Approximate values from a learned model for known or invented materials (not calculations).

formula & space group & case & theory & migration barrier [eV] \\
\hline
scandium niobate & C2/m & vacancy-mediated O self-diffusion, ion charge: -2, path: the easiest & ML-r2SCAN on a learned potential's paths & 0.71 \\
B2OS2 & P4/nmm & B migration by the vacancy mechanism, charge: 3, path: the easiest & ML-r2SCAN+rVV10 on a learned potential's paths & 1.59 \\
TiO(SO4) & P212121 & Ti migration by the vacancy mechanism, charge: 2, path: the easiest & ML-HSE06 on a learned potential's paths & 1.98 \\
zinc indate & Fd-3m & vacancy-mediated O self-diffusion, ion charge: -2, path: the easiest & ML-r2SCAN on a learned potential's paths & 1.17 \\